## bilayer of HfTeS4
ML-r2SCAN+rVV10 results
remark: this method failed a lab check
W_sep: 0.256 J/m^2

## bilayer of NbOF3
ML-r2SCAN+rVV10 results
remark: this method failed a lab check
W_sep: 0.341 J/m^2

## bilayer of InO(OH)
ML-r2SCAN+rVV10 results
remark: this method failed a lab check
W_sep: 0.686 J/m^2

## bilayer Ta2AgS4
ML-r2SCAN+rVV10 results
remark: this method failed a lab check
W_sep: 0.404 J/m^2

## BL Sr3Si2O5(OH)4 (SG #185)
ML-r2SCAN+rVV10 results
remark: this method failed a lab check
W_sep: 0.436 J/m^2

## bilayer of MgAu2S4
ML-r2SCAN+rVV10 results
remark: this method failed a lab check
W_sep: 0.304 J/m^2

## bilayer of AuAgI4
ML-r2SCAN+rVV10 results
remark: this method failed a lab check
W_sep: 0.264 J/m^2

## bilayer of Ta3SI7
ML-r2SCAN+rVV10 results
remark: this method failed a lab check
W_sep: 0.262 J/m^2